Learned estimates of DFT results for real and hypothetical materials (not calculations)

compound	symmetry	system	method	result
Ga7C	P-1	(10-1) surface	an ML model of the study of adsorption in HSE06 (starting from r2SCAN's structures)	ΔE_ads(NH3) at the HSE06 level -0.59 eV
Ni2Sn	Pnma	(013) surface	ML-RPBE	RPBE-calculated adsorption energy E_ads for OH 0.22 eV
(110)-oriented Ga2SiS surface	No. 122	-	an ML model of the study of adsorption in HSE06+D4 (starting from r2SCAN's structures)	H adsorption energy (HSE06+D4) -0.12 eV
(114)-oriented WCo2Pt surface	No. 119	-	ML-RPBE	Cl adsorption energy (RPBE) -1.42 eV
(0001)-oriented Ti4AlAs3 surface	No. 194	-	an ML model of the study of adsorption in HSE06 (starting from r2SCAN's structures)	adsorption energy E_ads of O at the HSE06 level -3.03 eV
(041)-oriented Ag5Au2Cu surface	No. 55	-	ML-r²SCAN	H adsorption energy (r2SCAN) -0.01 eV
(001)-oriented CaCoRuB2 surface	No. 119	-	an ML model of the study of adsorption in HSE06 (starting from r2SCAN+rVV10's structures)	ΔE_ads(CO) at the HSE06 level -1.57 eV
Cr2InTe3	P4/mmm	(100) surface	ML-r²SCAN	H adsorption energy (r2SCAN) 0.16 eV